crystal; theory; remark; result
junction between In0.8125Al0.1875As and Cd0.625Mg0.375S0.0625Se0.9375 on a (001) GaAs substrate; ML-HSE06 + SOC; this method failed a lab check; valence band discontinuity ΔE_v (positive if higher in In0.8125Al0.1875As) 1.17 eV
GaAs0.8125Sb0.1875/Si0.34375Ge0.65625 on GaAs(001); ML-HSE06 + SOC; this method failed a lab check; valence band discontinuity ΔE_v (positive if higher in GaAs0.8125Sb0.1875) -0.02 eV